MnAl₂O₄F₂ (Pnma) was studied in ML-r²SCAN, where its K0 equals 192 GPa.
Within ML-r²SCAN, Ir₂CuZn₁₁VHf₂ (F4̄3m) is found to have a K0 of 147 GPa.
Ni₂CuNa₂K₄F₁₂ (R3̄) was studied in ML-r²SCAN, where its K0 equals 56 GPa.
Within ML-r2SCAN+rVV10, C2H6Br2S (P21/c) is found to have a K0 of 10.7 GPa.
Within ML-r²SCAN, Ce3TaAlC3N2 (P1) is found to have a K0 of 147 GPa.
Sn₃S₅ (P6₃/mmc) was studied in ML-r2SCAN+rVV10, where its K0 equals 33.4 GPa.
Ca8Se5S (I-4) was studied in ML-r2SCAN+rVV10, where its K0 equals 45.8 GPa.
Within ML-r²SCAN, Cu₃Pd₄La₂ (Cmce) is found to have a K0 of 113 GPa.
Within ML-r2SCAN+rVV10, MgLi₂Cl₄ (Imma) is found to have a K0 of 32.4 GPa.
Au₄La₃Ca (R3̄m) was studied in ML-r²SCAN, where its K0 equals 66 GPa.
Within ML-r²SCAN, Ni₆AlGe (P6̄m2) is found to have a K0 of 207 GPa.
Within ML-r2SCAN+rVV10, SrCaO₄H₂ (P2/m) is found to have a K0 of 60 GPa.
Al₃Pd₄Zr (R3̄m) was studied in ML-r²SCAN, where its K0 equals 158 GPa.
ZnMg₂Ca₃ (P4/mmm) was studied in ML-r²SCAN, where its K0 equals 28.6 GPa.
MnGe7Te8 (R3m) was studied in ML-r2SCAN+rVV10, where its K0 equals 36.7 GPa.
Within ML-PBEsol, LiSi2B (P42/nmc) is found to have a K0 of 106 GPa.
Within ML-r2SCAN+rVV10, COAsF₆ (P1̄) is found to have a K0 of 14.5 GPa.
SrGaV₄C₂ (P6̄m2) was studied in ML-r²SCAN, where its K0 equals 128 GPa.
Tb2CrSbO7 (Imma) was studied in ML-r²SCAN, where its K0 equals 196 GPa.
TiHfRa₄Ba₄N₈ (P1) was studied in ML-r²SCAN, where its K0 equals 50.7 GPa.
MoPtMgO₆ (Pna2₁) was studied in ML-r²SCAN, where its K0 equals 179 GPa.
Within ML-r²SCAN, ZnPt₂La₂ (Pnma) is found to have a K0 of 84 GPa.
Within ML-r²SCAN, Au₃Ti₂C (P3̄m1) is found to have a K0 of 163 GPa.
Within ML-r2SCAN+U, SrP3O7 (Pnma) is found to have a K0 of 38.7 GPa.